Machine-learning estimates, not calculations

* Ru$_2$B$_3$(10$\bar{1}$1) covered by copper(111): surrogate r2SCAN+rVV10 work of separation W$_{sep}$ 3.7 J m⁻²
* lead chloride (001) covered by RbHoS$_2$(11$\bar{2}$0): surrogate r2SCAN+rVV10 work of separation W$_{sep}$ 0.5 J m⁻²
* magnesium pyrovanadate (010) covered by cesium tellurium chloride (110): surrogate r2SCAN+rVV10 work of separation W$_{sep}$ 0.3 J m⁻²
* Pm-3m VIr3(111) on Im-3m Fe(111): surrogate r2SCAN+rVV10 work of separation W$_{sep}$ 4.4 J m⁻²
* yttrium tantalate (001) covered by tantalum dioxide (100): surrogate r2SCAN+rVV10 (remark: this method failed a lab check: work of separation) work of separation W$_{sep}$ 1.6 J m⁻²
* SrMg(110) covered by nickel disilicide (110): surrogate r2SCAN+rVV10 work of separation W$_{sep}$ 1.9 J m⁻²
* strontium titanate (100) covered by HfIr$_3$(111): surrogate r2SCAN+rVV10 (remark: this method failed a lab check: work of separation) work of separation W$_{sep}$ 1.9 J m⁻²
* scandium diboride (10$\bar{1}$1) covered by lutetium(10$\bar{1}$1): surrogate r2SCAN+rVV10 work of separation W$_{sep}$ 2.8 J m⁻²
* cobalt monosilicide (110) covered by Sb$_2$Te(0001): surrogate r2SCAN+rVV10 work of separation W$_{sep}$ 0.8 J m⁻²
* scandium dodecaboride (111) covered by NbIr$_3$(111): surrogate r2SCAN+rVV10 work of separation W$_{sep}$ 6 J m⁻²
* tetragonal lead titanate (210) covered by SrNb$_4$O$_6$(001): surrogate r2SCAN+rVV10 (remark: this method failed a lab check: work of separation) work of separation W$_{sep}$ 2.1 J m⁻²
* hafnium trisulfide (001) covered by HoHg(100): surrogate r2SCAN+rVV10 (remark: this method failed a lab check: work of separation) work of separation W$_{sep}$ 2.7 J m⁻²
* I4/mcm W5Si3(100) on Pm-3m Ca3SnO(100): surrogate r2SCAN+rVV10 (remark: this method failed a lab check: work of separation) work of separation W$_{sep}$ 2 J m⁻²
* hexagonal zinc sulfide (10$\bar{1}$0) [4H polytype] covered by bismuth oxyselenide (101): surrogate r2SCAN+rVV10 work of separation W$_{sep}$ 0.6 J m⁻²
* Pnma NiSi(001) on Pm-3m SmRh(110): surrogate r2SCAN+rVV10 work of separation W$_{sep}$ 3.6 J m⁻²
* Nb$_4$O$_5$(100) covered by hafnium ditelluride (0001): surrogate r2SCAN+rVV10 work of separation W$_{sep}$ 1.3 J m⁻²
* Pmmn TaNi3(010) on P-3m1 SrMg2As2(10-11): surrogate r2SCAN+rVV10 (remark: this method failed a lab check: work of separation) work of separation W$_{sep}$ 2.1 J m⁻²
* CaIr$_2$P$_2$(10$\bar{1}$0) covered by rubidium pentasulfide (001): surrogate r2SCAN+rVV10 work of separation W$_{sep}$ 1.5 J m⁻²
* barium zirconate (100) covered by Cu$_2$CdGeTe$_4$(001): surrogate r2SCAN+rVV10 work of separation W$_{sep}$ 0.8 J m⁻²
* Li$_2$AgSb(110) covered by LaZn$_5$(0001): surrogate r2SCAN+rVV10 (remark: this method failed a lab check: work of separation) work of separation W$_{sep}$ 1.6 J m⁻²
* titanium diboride (10$\bar{1}$2) covered by LaRu$_2$(100): surrogate r2SCAN+rVV10 work of separation W$_{sep}$ 4.3 J m⁻²
* calcium sulfate (001) covered by cadmium chloride (0001): surrogate r2SCAN+rVV10 work of separation W$_{sep}$ 0.2 J m⁻²
* P4/mmm FePt(101) on I-42d CaGeN2(100): surrogate r2SCAN+rVV10 (remark: this method failed a lab check: work of separation) work of separation W$_{sep}$ 3 J m⁻²
* Ta$_2$Ni(211) covered by Cu$_3$Au(100): surrogate r2SCAN+rVV10 work of separation W$_{sep}$ 4.4 J m⁻²